Estimates, from a fitted model

# ML-estimated band gap [eV]; ML-estimated total thermal conductivity [W m⁻¹ K⁻¹]; ML-estimated bulk modulus [GPa]
Ba2CuMoO6 | 2.03 2.3 113
Cs4InAs3S7 | 2.47 0.51 16.0
LaCd0.15Zn2.85P3 | 0.45 2.4 71
K3WBrO4 | 4.90 1.2 25.3
MgAlB14 (aluminum magnesium boride) | 1.76 17 188
RbFe(TeO4)2 | 2.32 2.8 65
Bi2Gd0.97Eu0.03O4Cl | 2.34 1.9 74
Sr7SnB6O18 | 4.93 1.7 67
K3NaSn3S8 | 2.70 1.0 19.7
MgSe2 | 2.50 2.9 58
Ca6Sc4B14O33 [P-1] | 6.15 4.5 114
triclinic Rb2.9Cs0.1Pr3P4S16 [P-1] | 3.11 0.9 25.3
LiBi3SrS6 | 1.03 0.66 43.6
Te0.96PS0.04 | 1.13 1.6 25.9
CuAs1.39Ga0.61S3.5 | 1.74 1.4 33.7
In0.7Ga0.3Te | 0.45 0.9 26.7
Li0.4ZnCu1.6SnO4 [I-4] | 1.83 2.9 116
KPr0.95Gd0.05GeSe4 | 2.28 0.8 23.3
AlFe(YO3)2 | 2.52 4.8 190
Cs2TaCuSe4 | 2.35 0.76 16.8
Cd0.04Mg0.96ZnSe2 | 3.28 3.8 57
Al0.92Ga0.08As | 2.24 25 74
KSmTe2 | 2.19 1.8 28.6
NaMgP0.8As0.2O4 | 6.66 2.5 82
monoclinic VSc(WO4)2 [P21/c] | 0.98 3.8 158
La1.8Nd0.2Ge2Se7 | 1.62 0.74 41.6
InP0.97Sb0.03 | 1.28 25 68
tetragonal Mn0.06Zn0.94Ga2Se4 [I-42m] | 2.34 3.6 47.9
AgGaS1.6Se0.4O8 | 4.49 1.6 58
Rb2P2PdO7 | 2.63 2.6 32.9
Na3P5O9 [P31m] | 5.64 2.5 26.3
BiI0.4Br0.6 | 0.17 0.60 19.2